{"compound": "La3P14Pt6Au3S6", "space_group": "P-1", "method": "ML-r²SCAN+rVV10", "Debye temperature from the mean lattice vibrational frequency [K]": 470}